Surrogate-model predictions

According to ML-predicted r2SCAN+rVV10, Im-3m Ra(110) on Fm-3m Au(100) has a work per unit area to separate the interface into two free surfaces of 2.1 J/m^2.

According to ML-predicted r2SCAN+rVV10, a BaTe(100)/TiS2(0001) junction has a work per unit area to separate the interface into two free surfaces of 0.5 J/m^2.

According to ML-predicted r2SCAN+rVV10, a Cu2SnTe3(010)/Ti2N(111) junction has a work per unit area to separate the interface into two free surfaces of 2.4 J/m^2.

At the ML-predicted r2SCAN+rVV10 level, an ErMg(100)/MgGeO3(110) junction (remark: this method failed a lab check: work of separation) shows a work per unit area to separate the interface into two free surfaces of 2.2 J/m^2.

According to ML-predicted r2SCAN+rVV10, a Na(100)/KLaTe2(10-14) junction (remark: this method failed a lab check: work of separation) has a work per unit area to separate the interface into two free surfaces of 0.3 J/m^2.

At the ML-predicted r2SCAN+rVV10 level, a K(110)/NdPt2(100) junction shows a work per unit area to separate the interface into two free surfaces of 1.2 J/m^2.

At the ML-predicted r2SCAN+rVV10 level, a CdTe(100)/SrS(100) junction shows a work per unit area to separate the interface into two free surfaces of 0.4 J/m^2.

According to ML-predicted r2SCAN+rVV10, a MnPt(101)/NbSb2(20-1) junction has a work per unit area to separate the interface into two free surfaces of 2.3 J/m^2.

According to ML-predicted r2SCAN+rVV10, a tetragonal MoO2(100)/Nb4AlC3(0001) junction has a work per unit area to separate the interface into two free surfaces of 3.6 J/m^2.

According to ML-predicted r2SCAN+rVV10, a hexagonal La(0001)/NbB2(11-20) junction has a work per unit area to separate the interface into two free surfaces of 3.4 J/m^2.

At the ML-predicted r2SCAN+rVV10 level, R-3m HgIn(11-20) on Pnma PtGe(101) shows a work per unit area to separate the interface into two free surfaces of 1.8 J/m^2.

According to ML-predicted r2SCAN+rVV10, a Ba3SnO(110)/Pb(100) junction has a work per unit area to separate the interface into two free surfaces of 1 J/m^2.

At the ML-predicted r2SCAN+rVV10 level, a ZrB2(10-11)/YH2(110) junction shows a work per unit area to separate the interface into two free surfaces of 2 J/m^2.

According to ML-predicted r2SCAN+rVV10, the ZnTiO3(0001)–NiAl(110) interface (remark: this method failed a lab check: a work of adhesion's change between two substrates) has a reversible work per unit area to separate the interface into two free surfaces of 1.2 J/m^2.

According to ML-predicted r2SCAN+rVV10, a Rh(100)/NbO(100) junction has a work per unit area to separate the interface into two free surfaces of 5.4 J/m^2.

At the ML-predicted r2SCAN+rVV10 level, a Be(0001)/YGe3(001) junction shows a work per unit area to separate the interface into two free surfaces of 2.1 J/m^2.

At the ML-predicted r2SCAN+rVV10 level, a CoSi2(111)/SrSn(010) junction shows a work per unit area to separate the interface into two free surfaces of 1.4 J/m^2.

At the ML-predicted r2SCAN+rVV10 level, a NbB2(10-11)/Mo3B2(201) junction shows a work per unit area to separate the interface into two free surfaces of 4.5 J/m^2.

At the ML-predicted r2SCAN+rVV10 level, a HfRu(100)/BiI3(0001) junction (remark: this method failed a lab check: work of separation) shows a work per unit area to separate the interface into two free surfaces of 1.7 J/m^2.

At the ML-predicted r2SCAN+rVV10 level, a Bi2Se3(0001)/t-HfO2(100) junction shows a work per unit area to separate the interface into two free surfaces of 0.5 J/m^2.

According to ML-predicted r2SCAN+rVV10, a KBiS2(10-14)/ThSe2(101) junction has a work per unit area to separate the interface into two free surfaces of 0.5 J/m^2.

According to ML-predicted r2SCAN+rVV10, a TaIr3(100)/CaZrO3(010) junction (remark: this method failed a lab check: work of separation) has a work per unit area to separate the interface into two free surfaces of 3.1 J/m^2.

At the ML-predicted r2SCAN+rVV10 level, Pbcn Mo2C(010) on Fm-3m Mg2Sn(110) (remark: this method failed a lab check: work of separation) shows a work per unit area to separate the interface into two free surfaces of 2.6 J/m^2.

According to ML-predicted r2SCAN+rVV10, a ZrGe(001)/Cr(100) junction has a work per unit area to separate the interface into two free surfaces of 2.4 J/m^2.

At the ML-predicted r2SCAN+rVV10 level, Fd-3m LuIr2(111) on Fd-3m YRh2(111) shows a work per unit area to separate the interface into two free surfaces of 5.1 J/m^2.

At the ML-predicted r2SCAN+rVV10 level, a TiAl(110)/Nb(111) junction shows a work per unit area to separate the interface into two free surfaces of 3.4 J/m^2.

At the ML-predicted r2SCAN+rVV10 level, Pm-3m LaPd3(110) on Pm-3m TiRu(110) shows a work per unit area to separate the interface into two free surfaces of 4 J/m^2.

At the ML-predicted r2SCAN+rVV10 level, a ThGe(100)/Nb4AlC3(0001) junction shows a work per unit area to separate the interface into two free surfaces of 3.1 J/m^2.

According to ML-predicted r2SCAN+rVV10, an Ir2Si(010)/SrO(100) junction (remark: this method failed a lab check: work of separation) has a work per unit area to separate the interface into two free surfaces of 1.2 J/m^2.

At the ML-predicted r2SCAN+rVV10 level, F-43m InAs(100) on Fm-3m NaI(100) shows a work per unit area to separate the interface into two free surfaces of 0.4 J/m^2.

According to ML-predicted r2SCAN+rVV10, the TiC(001)–Pt(001) interface (remark: this method has passed no lab check, and failed one on pairs that react) has a reversible work per unit area to separate the interface into two free surfaces of 3.4 J/m^2.

According to ML-predicted r2SCAN+rVV10, Pm-3m Pd3Sn(110) on I4/mcm W2B(001) has a work per unit area to separate the interface into two free surfaces of 4.3 J/m^2.